Learned estimates of DFT results:

Sr4Ta3MoAs4Pd8 [C2] | ML-r²SCAN | bulk modulus: 98 GPa
MgMoO4 [I4_1/amd] | ML-r²SCAN | mean electron effective mass: 1.9 m_e
Nb(110)/La2O3(0001) interface | ML-r2SCAN+rVV10 with HSE06 band edges | electron barrier: 1.1 eV
tetragonal AgGaSe2(101) contacted by bcc W(110) | ML-r2SCAN+rVV10 with HSE06 band edges (remark: this method failed a lab check) | electron barrier: 0.3 eV
SnSrHf2S6 [Pmn21] | ML-HSEsol | static dielectric constant: 39
tetragonal TiAl(001) on hexagonal CaAgAs(10-10) | ML-r2SCAN+rVV10 (remark: this method failed a lab check) | work of separation: 3.2 J/m²
Ni(111) on LaScO3(100) (orthorhombic perovskite structure) | ML-r2SCAN+rVV10 (remark: this method failed a lab check) | work of separation: 1.6 J/m²
Sr3Al3Ge2HO12 [C2/c] | ML-r²SCAN | hole mass: 10 m_e
KSbC8Se2S12 [P-1], (001) surface | ML-r²SCAN | ionization energy: 5.4 eV
tetragonal HgCdTe2(001) [zincblende (100)] contacted by orthorhombic W2C(010) | ML-r2SCAN+rVV10 with HSE06 band edges (remark: this method failed a lab check) | electron barrier: -0.3 eV
C9H7GeO4Zn [C2/c], Ge vacancy | ML-r2SCAN+rVV10 with HSE06 band edges (remark: further charges may be stable) | transition level above valence band (+1/0): 1.1 eV
LaMg3Co8 [R3m], (11-20)-oriented surface | ML-r²SCAN | work function: 3.6 eV
Y2CdS4 [I-4m2], S interstitial | ML-r2SCAN+rVV10 with HSE06 band edges (remark: further charges may be stable) | transition level above valence band (0/-1): 1.7 eV
a-GaGeTe (atomic ratio Ga:Ge:Te = 24:14:62) | ML-r2SCAN+rVV10 (remark: a learned potential made the glass) | density: 5.4 g/cm³
V3As [Pm-3n], (211)-oriented surface | an ML model of the study of adsorption in HSE06 (starting from r2SCAN's structures) | adsorption energy of O by HSE06: -2.8 eV
CuPd(110)/diamond-type C(110) interface | ML-r2SCAN+rVV10 with HSE06 band edges | electron barrier: 4.1 eV
2L-AlGeTe3 | ML-r2SCAN+rVV10 (remark: this method failed a lab check) | work of separation: 0.25 J/m²
Ba3Ca3La10Sc6Co3Au2 [P1] | ML-r²SCAN | predicted band gap: 0.0 eV
In0.625Al0.375As/GaAs0.375Sb0.625, coherently strained to (001)-oriented InP | ML-HSE06 with spin–orbit coupling (remark: this method failed a lab check) | electron barrier from the first layer into the second: 0.2 eV
CuBe on amorphous HfO2, with 4.5 O/nm² at the interface | ML-r²SCAN (remark: a learned potential made the glass; this method failed a lab check) | effective work function: 4.0 eV
TlCoMnSe3 [P21/m] | ML-HSE06 | predicted band gap: 0.8 eV
Cr2Cs3F9 [C2/m] | ML-HSE06 | predicted band gap: 5.8 eV
HfNi on amorphous HfO2 with 4.5 O/nm² between them | ML-r²SCAN (remark: a learned potential made the glass; this method failed a lab check) | effective work function: 3.7 eV
Cs3SbS4 [Pnma] | ML-r2SCAN and r2SCAN+rVV10 | electronic permittivity: 3.6
film of trigonal Te(10-10) on γ-AgI(100), fit 2 | ML-r2SCAN+rVV10 with HSE06 band edges | valence offset (film less substrate): 0.7 eV
Tl3La2CeSe6 [C2/m], Se vacancy | ML-DD-RSH-CAM (remark: further charges may be stable) | transition level above valence band (+1/0): 1.9 eV
a-La–Al–O (26.8 at.% La, 13.2 at.% Al and 60 at.% O) | ML-r2SCAN with HSE06's shift (remark: a learned potential made the glass; this method failed a lab check) | predicted Tauc gap: 5.3 eV
ML MoSi2N4 on a Sb(0001) electrode | ML-r2SCAN+rVV10 with HSE06 band edges (remark: this method failed a lab check) | electron barrier: 0.6 eV
CdSnTe2 [P3m1] | ML-r2SCAN+rVV10 (remark: without LO-TO splitting) | highest zone-center phonon frequency: 147 cm-1
a-InLaSiTe (atomic ratio In:La:Si:Te = 30:10:41:19) | ML-r2SCAN+rVV10 (remark: a learned potential made the glass) | formation energy: -0.2 eV/atom
a-Zn–Ge–W–O (23.3 at.% Zn, 8.5 at.% Ge, 7 at.% W and 61.2 at.% O) | ML-r2SCAN with HSE06's shift (remark: a learned potential made the glass; this method failed a lab check) | predicted Tauc gap: 3.9 eV
a-InSeS (atomic ratio In:Se:S = 35:51:14) | ML-r2SCAN with HSE06's shift (remark: a learned potential made the glass; this method failed a lab check) | predicted Tauc gap: 1.4 eV